Neural-network predictions:

We ran ML-r²SCANh on LaNO2Ti (P21, no. 4) and found that its estimated VBM–CBM gap is 2.48 eV.
We ran ML-r²SCAN+rVV10 on AgMg(110) deposited on SrO(001) (remark: this method failed a lab check) and found that its interface separation energy is 0.76 J m⁻².
When KMn5O6Se2 (R3m, no. 160) is calculated with ML-r²SCAN+rVV10, the incompressibility is 73 GPa.
We ran ML-r2SCAN meta-GGA on TiGa3/Si(001), with S segregated at the interface and found that its specific interfacial energy is 0.91 J m⁻².
We ran ML-r2SCAN meta-GGA on ScCa in contact with a-HfO2 (remark: a learned potential made the glass; this method failed a lab check) and found that its WF_eff is 3.23 eV.
When a neutral Rh vacancy in Ni12Rh2Ge7 (P-6) (Rh-rich) is calculated with ML-r2SCAN meta-GGA, the E_form is 0.81 eV.
When NaSrYI6 (P312) is calculated with ML-r²SCAN+rVV10, the estimated VBM–CBM gap is 3.54 eV.
When non-crystalline Ga12Se30S58 is calculated with ML-r²SCAN+rVV10 (remark: a learned potential made the glass), the energy of formation from the elements is -0.09 eV atom⁻¹.
We ran ML-r²SCAN+rVV10 with HSE06 band edges on cubic CdS(110) grown on rhombohedral Bi2Se3(0001) and found that its VBO (film − the substrate) is -0.47 eV.
We ran ML-r²SCAN+rVV10 on B2 YAg(100) covered by cubic LaSb(100) (remark: this method failed a lab check) and found that its work of separation per unit area is 1.68 J m⁻².
When the (101) surface of AuCuSe (I41/a, no. 88) is calculated with ML-r²SCAN+rVV10, the valence band maximum below the vacuum level is 5.33 eV.
When Al2Te4V (Cmmm, no. 65) is calculated with ML-r2SCAN meta-GGA (remark: without LO-TO splitting), the top zone-centre optical mode is 333 1/cm.
We ran ML-r2SCAN meta-GGA on PdIn/ZnO(10-10) and found that its specific interfacial energy is 1.08 J m⁻².
We ran ML-HSE06 hybrid DFT on O16RhSb4V3 (Cm, no. 8) and found that its high-frequency dielectric constant is 5.24.
We ran ML-r2SCAN meta-GGA on BaMg2Ga (P4/nmm) and found that its plasma energy ħω_p is 3.26 eV.
We ran ML-HSE06 hybrid DFT on C9H10F2O4S (P21, no. 4) and found that its estimated VBM–CBM gap is 5.47 eV.